Machine-learning estimates, not calculations

According to ML-estimated HSE06, In on Ga's site next to Nb on Ga's site in zinc-blende GaP (F-43m) has a pairing energy for (In_Ga–Nb_Ga)^{•} formed from In_Ga^{×} + Nb_Ga^{•} (positive = bound) of 0.07 eV.
At the estimated HSE06 level, a defect pair of W replacing Hf and Be replacing Hf in m-hafnium dioxide shows a pairing energy for (Be_Hf–W_Hf)′′ formed from Be_Hf′′ + W_Hf^{×} (positive = bound) of 0.19 eV.
According to estimated HSE06, a defect pair of a substitutional Se dopant and a substitutional Sc dopant in diamond cubic elemental silicon (Fd-3m, #227) has a pairing energy for neutral defects (positive = bound) of 2.06 eV.
At the estimated HSE06 level, a defect pair of H in an interstitial position and Cl replacing N in boron nitride (F-43m, #216) shows a pairing energy for n-type limit, EF = Ec (positive = bound) of 1.38 eV.
At the ML-predicted HSE06 level, a defect pair of F in an interstitial position and a substitutional Re dopant in diamond-cubic germanium shows a pairing energy for p-type limit, EF = Ev (positive = bound) of 0.84 eV.
According to estimated HSE06, a defect pair of C replacing O and B replacing In in bixbyite indium sesquioxide (Ia-3, #206) has a pairing energy for (B_In–C_O)^{••••} formed from B_In^{×} + C_O^{••••} (positive = bound) of 2.26 eV.
At the ML-estimated HSE06 level, F on Si's site next to interstitial Si in 4H-SiC (P63mc) shows a pairing energy for neutral defects (positive = bound) of 5.76 eV.
According to ML-estimated HSE06, Li on Si's site next to Sb on Si's site in alpha-quartz SiO2 (P3221) has a pairing energy for neutral defects (positive = bound) of 4.92 eV.
According to ML-predicted HSE06, a defect pair of K in an interstitial position and H in an interstitial position in wurtzite aluminium nitride (P6_3mc, #186) has a pairing energy for neutral defects (positive = bound) of 4.15 eV.
At the ML-HSE06 level, a defect pair of Na replacing Mg and Ge replacing Mg in rock salt magnesium monoxide shows a pairing energy for (Ge_Mg–Na_Mg)^{•} formed from Ge_Mg^{••} + Na_Mg′ (positive = bound) of 0.97 eV.
According to estimated HSE06, a defect pair of an O vacancy and W replacing Zr in ordered Hf0.5Zr0.5O2 (Pc, #7) (ordered alloy) has a pairing energy for (W_Zr–V_O)^{•} formed from W_Zr^{×} + V_O^{•} (positive = bound) of 0.72 eV.
At the ML-predicted HSE06 level, a defect pair of an O vacancy and Si replacing Ti in anatase titanium(IV) oxide shows a pairing energy for EF = Ev + Eg/2 (positive = bound) of 0.28 eV.
At the ML-estimated HSE06 level, La on Al's site next to interstitial Cu in α-Al2O3 (R-3c) shows a pairing energy for neutral defects (positive = bound) of 0.58 eV.
At the surrogate HSE06 level, a defect pair of Be in an interstitial position and S replacing As in zinc blende gallium monoarsenide (F-43m, #216) shows a pairing energy for neutral defects (positive = bound) of 0.38 eV.
At the ML-predicted HSE06 level, a defect pair of Sc replacing Hf and La replacing Hf in zircon-type hafnium(IV) silicate shows a pairing energy for (La_Hf–Sc_Hf)′ formed from La_Hf^{×} + Sc_Hf′ (positive = bound) of 0.19 eV.
According to surrogate HSE06, C on Zn's site next to Cl on O's site in wurtzite ZnO (P63mc) has a pairing energy for (C_Zn–Cl_O)^{•} formed from C_Zn^{×} + Cl_O^{•} (positive = bound) of 1 eV.
According to estimated HSE06, a defect pair of Ga replacing In and Be replacing In in cubic indium monophosphide (F-43m, #216) has a pairing energy for neutral defects (positive = bound) of -0.06 eV.
At the estimated HSE06 level, a defect pair of a Zn vacancy and Se replacing O in indium gallium zinc oxide (P2/m, #10) (ordered alloy) shows a pairing energy for (Se_O–V_Zn)′′ formed from Se_O^{×} + V_Zn′′ (positive = bound) of 0.87 eV.
At the ML-predicted HSE06 level, a defect pair of Zr replacing La and Sc replacing La in hexagonal lanthanum(III) oxide shows a pairing energy for neutral defects (positive = bound) of 0.21 eV.
According to ML-predicted HSE06, a defect pair of Nb replacing Ga and Al replacing Ga in beta-gallia has a pairing energy for (Al_Ga–Nb_Ga)^{•} formed from Al_Ga^{×} + Nb_Ga^{•} (positive = bound) of 0.02 eV.
At the ML-HSE06 level, a defect pair of Cu in an interstitial position and In replacing Zr in monoclinic zirconium oxide (P2_1/c, #14) shows a pairing energy for (In_Zr–Cu_i)^{••} formed from In_Zr^{×} + Cu_i^{••} (positive = bound) of 0.78 eV.
At the ML-HSE06 level, a defect pair of S replacing O and La replacing Ge in hexagonal germanium oxide shows a pairing energy for (La_Ge–S_O)^{×} formed from La_Ge^{×} + S_O^{×} (positive = bound) of 1.48 eV.
At the ML-estimated HSE06 level, Si on O's site next to interstitial N in wurtzite BeO (P63mc) shows a pairing energy for (Si_O–N_i)^{•} formed from Si_O^{•} + N_i^{×} (positive = bound) of 4.9 eV.
At the ML-estimated HSE06 level, a defect pair of Hf replacing W and Br replacing Se in 2H-tungsten(IV) selenide (P6_3/mmc, #194) shows a pairing energy for EF = Ev + Eg/2 (positive = bound) of 1.11 eV.